Rough figures, taken from calculations and perturbed at random

formula	symmetry	system	functional	barrier to migration in the [0 0 1] direction [eV]
Si2N2O	Cmc21	P migration by the interstitial mechanism, orthorhombic, charge +1	approximate r²SCAN	0.96